Sr0.5Pb0.5Hf0.5Ge0.5O3/SrHf0.25Ge0.75O3 on SrTiO3(001) by an ML model of a dielectric-dependent hybrid + spin-orbit coupling (remark: this method failed a lab check) → hole barrier from the first layer into the second 0.87 eV
Pd3S4 (P-3m1) by ML-r2SCAN+rVV10 → shear modulus 27.1 GPa
Ta2Pd3Te5 bilayer by ML-r2SCAN+rVV10 (remark: this method failed a lab check) → work of separation 0.355 J/m²
Mg3Na8La (R3m) by ML-r2SCAN meta-GGA → bulk modulus 12.9 GPa
NiScSb (F-43m), Se_Sb by ML-HSE06 hybrid DFT (remark: further charges may be stable) → transition level above valence band (+1/0) 0.31 eV
YSi8C8O2 (P4/n) by ML-DFT (PBEsol) → shear modulus 145 GPa
CaSbP2 (R3) by ML-r2SCAN meta-GGA (remark: without LO-TO splitting) → highest zone-center phonon 360 cm⁻¹
amorphous B48C52 at 2.877 g/cm³ by ML-r2SCAN+rVV10 (remark: a learned potential made the glass) → Young's modulus 518 GPa
P63/mcm Y5Ge3(10-10) on Pbcn Mo2C(111) by ML-r2SCAN+rVV10 (remark: this method failed a lab check) → work of separation 3.62 J/m²
Ti0.63Sr0.28La0.09O1.675 glass by ML-r2SCAN meta-GGA (remark: a learned potential made the glass) → static dielectric constant 21.0
Mn2SrSb2 (I4/mmm) by ML-HSE06 hybrid DFT → electronic permittivity 11.9
TcPr2O5 (I4/m) by ML-HSE06 hybrid DFT → electronic permittivity 5.06
ordered Ga0.6Al0.4N (P-3c1), temperature: 300 by ML-r2SCAN meta-GGA → mean lattice thermal conductivity with one isotope of each element at 300 K by the Boltzmann equation in r2SCAN 90 W/(m K)
In3La3Sb2O14 (I-4m2) by ML-r2SCAN meta-GGA → electronic permittivity by r2SCAN 4.18
film of hexagonal Ti3Al(0001) on trigonal GaAsO4(01-12) by ML-r2SCAN+rVV10 with HSE06 band edges (remark: this method failed a lab check) → electron barrier 0.52 eV
rhombohedral KNdS2(10-14)/rhombohedral InF3(0001) interface by ML-r2SCAN+rVV10 (remark: this method failed a lab check) → work of separation 0.93 J/m²
face-centered cubic platinum, dilute Mn dopant by ML-r2SCAN meta-GGA → heat of solution from its element -2.15 eV
Ta0.61Sn0.23B0.16O2.225 glass by ML-r2SCAN+rVV10 (remark: a learned potential made the glass) → formation energy -2.68 eV/atom
BiNi10Ba13Se2O38 (P-1) by ML-r2SCAN+U and HSE06 → static dielectric constant 18.4
Rh2HgSe4 (Fd-3m), Rh_i by ML-DD-RSH-CAM (remark: further charges may be stable) → transition level above valence band (+1/0) 0.78 eV
Zr0.42La0.27Al0.2Y0.11O1.71 glass by ML-r2SCAN with HSE06's shift (remark: a learned potential made the glass; this method failed a lab check) → predicted Tauc gap 5.35 eV
Zn0.39In0.32Sn0.29O1.45 glass by ML-r2SCAN+rVV10 (remark: a learned potential made the glass) → density 6.43 g/cm³
monolayer InSe on ZrC(100) by ML-r2SCAN+rVV10 → unrelaxed work of separation 0.48 J/m²
Zn2KPo2 (I4/mmm) by ML-r2SCAN meta-GGA → phonon-limited resistivity at 300 K 60 μΩ cm